Calculated results with some random noise added

formula & space group & system & theory & remark & result \\
\hline
wurtzite GaN & P6₃mc & vacancy–P complex (V_Ga–P_N) & approximate DFT-HSE06 & P_N–v_Ga can rearrange into a lower defect & binding energy ((P_N-V_Ga)⁻² formed from P_N⁰ + V_Ga⁻², positive means attraction) 1.67 eV \\
quartz (SiO₂) & P3₂21 & Sn–S complex (Sn_Si–S_O) & approximate DFT-HSE06 & - & binding energy ((S_O-Sn_Si)⁰ formed from S_O⁰ + Sn_Si⁰, positive means attraction) 0.97 eV \\
c-Si & - & Te–C complex (Te_Si–C_Si) & approximate DFT-HSE06 & - & binding energy ((C_Si-Te_Si)⁰ formed from C_Si⁰ + Te_Si⁰, positive means attraction) 1.41 eV \\
HfZrO₄ & Pc & vacancy–W complex (V_Zr–W_Hf), long-range-ordered alloy & approximate DFT-HSE06 & some electrons of W_Hf–v_Zr(-7) may be the host's own; W_Hf–v_Zr(-7) may not be converged; some electrons of W_Hf(-3) may be the host's own; v_Zr can rearrange into a lower defect; a level of W_Hf–v_Zr may be missing & binding energy ((W_Hf-V_Zr)⁻⁷ formed from W_Hf⁻³ + V_Zr⁻⁴, positive means attraction) -1.17 eV \\